Rough figures, taken from calculations and perturbed at random.

[approximate hybrid DFT (HSE06)] The partitioning energy (bulk In0.5Al0.5As minus bulk In0.5Ga0.5As) for an interfacial Mg impurity occupying the Al, Ga or In site in the In0.5Al0.5As-on-In0.5Ga0.5As(001) heterostructure (incorporated dose: 1.44x10^14 at/cm2) is about 0.01 eV.
In this work, the partition energy ΔE_part (in Ge relative to in Si) for interstitial sodium at the interface of germanium grown on (001)-oriented silicon (incorporated dose: 1.69x10^14 at/cm2) at the approximate hybrid DFT (HSE06) level is -0.19 eV.
Our approximate hybrid DFT (HSE06) estimate of the partitioning energy (bulk In0.5Al0.5As minus bulk In0.5Ga0.5As) for In0.5Al0.5As on (001) In0.5Ga0.5As with Se substitution for As at the interface (incorporated dose: 1.44x10^14 at/cm2) is 0.29 eV.
As for In0.25Ga0.75As on (001) GaAs with O substitution for As at the interface (incorporated dose: 1.56x10^14 at/cm2), the partitioning energy (bulk In0.25Ga0.75As minus bulk GaAs) with approximate DFT (r2SCAN) comes out at about -0.55 eV.
According to approximate hybrid DFT (HSE06), the partitioning energy (bulk In0.5Al0.5As minus bulk InP) for a substitutional Te impurity (As or P site) at the In0.5Al0.5As/InP(001) interface (incorporated dose: 1.43x10^14 at/cm2) equals about 0.2 eV.
Q: What is the approximate hybrid DFT (HSE06) ΔE for impurity transfer (bulk Si → bulk Si0.5Ge0.5) for the Si0.5Ge0.5/Si(001) heterojunction with Te on an interfacial Ge or Si site (incorporated dose: 1.69x10^14 at/cm2) (remark: the alloy is an ordered stand-in)? A: about 0.22 eV.
Going by approximate DFT (r2SCAN), the dopant energy in bulk Si relative to bulk Si0.75Ge0.25 for the Si-on-Si0.75Ge0.25(001) heterojunction with Al incorporated on an interfacial Ge or Si lattice site (incorporated dose: 1.66x10^14 at/cm2) (remark: the alloy is an ordered stand-in) should be about 0.04 eV.
Evaluating the dopant energy in bulk Si relative to bulk Si0.75Ge0.25 for the Si-on-Si0.75Ge0.25(001) heterojunction with Zn incorporated on an interfacial Ge or Si lattice site (incorporated dose: 1.66x10^14 at/cm2) (remark: the alloy is an ordered stand-in) with approximate DFT (r2SCAN) gives 0.10 eV.
The short answer is that the approximate DFT (r2SCAN) dopant energy in bulk Ge relative to bulk Si0.25Ge0.75 for the Ge/Si0.25Ge0.75(001) heterojunction with an interfacial Ge or Si atom replaced by Ga (incorporated dose: 1.59x10^14 at/cm2) (remark: the alloy is an ordered stand-in) is -0.14 eV.
Approximate hybrid DFT (HSE06) predicts the dopant energy in bulk Ge relative to bulk Si0.25Ge0.75 for Al in place of Ge or Si at the interface of Ge on Si0.25Ge0.75(001) (1.59×10¹⁴ per cm²) (remark: the alloy is an ordered stand-in) to be about -0.09 eV.
Note on AlN on (0001) GaN with Bi substitution for N at the interface (incorporated dose: 2.85x10^14 at/cm2): partitioning energy (bulk AlN minus bulk GaN) with approximate DFT (r2SCAN) is about 2.06 eV.
